Estimated by a model fitted to DFT

We ran surrogate HSE on V_Ga–V_Ga in alpha-gallium mononitride and found that its binding energy (positive if they attract) (v_Ga(-2) + v_Ga(-2) → v_Ga–v_Ga(-4)) is -0.75 eV. We ran ML-estimated HSE on Na_Ga–C_O in beta-gallia and found that its binding energy (positive if they attract) (between neutral defects) is 4.16 eV. When Be on In's site next to La on Ga's site in CuAu-I ordered InGaAs2 (P-4m2) (an ordered alloy) is calculated with surrogate HSE, the binding energy (positive if they attract) (between neutral defects) is 0.34 eV. When N hopping between interstitial positions in bixbyite scandium(III) oxide (q=-1) is calculated with ML-estimated HSE, the migration barrier is 1.57 eV.